Compound, Theory, Remark, Result
amorphous Ga9As9Si6Se76, ML-r²SCAN+D3, a learned potential made the glass, estimated band gap (tail states excluded) 1.54 eV
"glassy Ge-Te-S-Se (36 at.% Te, 19 at.% S and 8 at.% Se, balance Ge)", ML-hybrid DFT (HSE06), a learned potential made the glass, estimated band gap (tail states excluded) 1.56 eV
"glassy Te-As-Ge-Se (30 at.% As, 16 at.% Ge and 9 at.% Se, balance Te)", ML-r²SCAN+D3, a learned potential made the glass, estimated band gap (tail states excluded) 1.09 eV
"glassy SrGeON (23.7 at.% Sr, 18.7 at.% Ge, 50.7 at.% O and 6.9 at.% N)", ML-DFT (r2SCAN), a learned potential made the glass, estimated bandgap with tail states 3.00 eV
"glassy SiTaON (22.3 at.% Si, 13.1 at.% Ta, 38.7 at.% O and 25.8 at.% N)", ML-DFT (r2SCAN), a learned potential made the glass, estimated bandgap with tail states 2.36 eV
glassy silicon lanthanum aluminum oxide (Si0.66La0.2Al0.14O1.83), ML-hybrid DFT (HSE06), a learned potential made the glass, estimated bandgap with tail states 5.75 eV
glassy silicon titanium aluminum oxide (Si0.59Ti0.23Al0.18O1.91), ML-hybrid DFT (HSE06), a learned potential made the glass, estimated bandgap with tail states 4.52 eV
glassy silicon aluminum lanthanum oxide (Si0.58Al0.3La0.12O1.79), ML-hybrid DFT (HSE06), a learned potential made the glass, estimated bandgap with tail states 5.66 eV
amorphous Ti46S42Mg12 oxynitride with 6% N, ML-hybrid DFT (HSE06), a learned potential made the glass, estimated bandgap with tail states 3.59 eV
"glassy SiAlON (29.3 at.% Si, 9.8 at.% Al, 36.6 at.% O and 24.4 at.% N)", ML-DFT (r2SCAN), a learned potential made the glass, estimated bandgap with tail states 3.67 eV
"glassy SiMgTiON (21.1 at.% Si, 12.6 at.% Mg, 6.9 at.% Ti, 41 at.% O and 18.4 at.% N)", ML-DFT (r2SCAN), a learned potential made the glass, estimated bandgap with tail states 2.20 eV
"glassy S-Ge-As-Se (36 at.% Ge, 20 at.% As and 4 at.% Se, balance S)", ML-r²SCAN+D3, a learned potential made the glass, estimated band gap (tail states excluded) 1.61 eV
"glassy SiLaON (26.2 at.% Si, 9.7 at.% La, 58.3 at.% O and 5.8 at.% N)", ML-hybrid DFT (HSE06), a learned potential made the glass, estimated bandgap with tail states 5.00 eV
glassy silicon titanium lanthanum oxide (Si0.57Ti0.22La0.21O1.895), ML-hybrid DFT (HSE06), a learned potential made the glass, estimated bandgap with tail states 4.78 eV
amorphous Si81Ti19 oxynitride with 20% N, ML-hybrid DFT (HSE06), a learned potential made the glass, estimated bandgap with tail states 3.29 eV
glassy Si-La-Ti-O (cation ratio Si:La:Ti = 85:12:3), ML-DFT (r2SCAN), a learned potential made the glass, estimated bandgap with tail states 4.07 eV
"glassy Se-Ge-Sb (35 at.% Ge and 17 at.% Sb, balance Se)", ML-hybrid DFT (HSE06), a learned potential made the glass, estimated band gap (tail states excluded) 1.64 eV
"glassy Se-As-S (34 at.% As and 20 at.% S, balance Se)", ML-hybrid DFT (HSE06), a learned potential made the glass, estimated band gap (tail states excluded) 2.30 eV
amorphous Al61Sb39 oxide, ML-DFT (r2SCAN), a learned potential made the glass, estimated bandgap with tail states 3.03 eV
glassy tantalum aluminum scandium oxide (Ta0.41Al0.4Sc0.19O1.91), ML-hybrid DFT (HSE06), a learned potential made the glass, estimated bandgap with tail states 4.99 eV
"glassy Se-As-Ga (29 at.% As and 17 at.% Ga, balance Se)", ML-r²SCAN+D3, a learned potential made the glass, estimated band gap (tail states excluded) 1.62 eV
"glassy S-As-Sb-Be-Se (35 at.% As, 14 at.% Sb, 10 at.% Be and 5 at.% Se, balance S)", ML-r²SCAN+D3, a learned potential made the glass, estimated band gap (tail states excluded) 1.66 eV
amorphous Si42Y28Mg18Sc12 oxynitride with 6% N, ML-hybrid DFT (HSE06), a learned potential made the glass, estimated bandgap with tail states 5.00 eV
amorphous Sc58Si35Ti7 oxynitride with 14% N, ML-hybrid DFT (HSE06), a learned potential made the glass, estimated bandgap with tail states 4.04 eV
"glassy SiTaON (25.8 at.% Si, 8.6 at.% Ta, 50.5 at.% O and 15.1 at.% N)", ML-DFT (r2SCAN), a learned potential made the glass, estimated bandgap with tail states 2.55 eV
"glassy Se-Si-Ge-Sb (20 at.% Si, 13 at.% Ge and 10 at.% Sb, balance Se)", ML-r²SCAN+D3, a learned potential made the glass, estimated band gap (tail states excluded) 1.79 eV
glassy tantalum yttrium titanium silicon oxide (Ta0.53Y0.31Ti0.09Si0.07O2.11), ML-hybrid DFT (HSE06), a learned potential made the glass, estimated bandgap with tail states 4.65 eV
"glassy Sb-Se-S-Si (26 at.% Se, 26 at.% S and 14 at.% Si, balance Sb)", ML-hybrid DFT (HSE06), a learned potential made the glass, estimated band gap (tail states excluded) 2.05 eV
glassy Si-Ta-O (cation ratio Si:Ta = 76:24), ML-hybrid DFT (HSE06), a learned potential made the glass, estimated bandgap with tail states 5.42 eV
glassy tantalum strontium silicon oxide (Ta0.5Sr0.41Si0.09O1.84), ML-hybrid DFT (HSE06), a learned potential made the glass, estimated bandgap with tail states 5.00 eV
glassy Si-Sr-O (cation ratio Si:Sr = 96:4), ML-DFT (r2SCAN), a learned potential made the glass, estimated bandgap with tail states 4.79 eV
glassy Si-Ti-Y-O (cation ratio Si:Ti:Y = 77:12:11), ML-hybrid DFT (HSE06), a learned potential made the glass, estimated bandgap with tail states 4.89 eV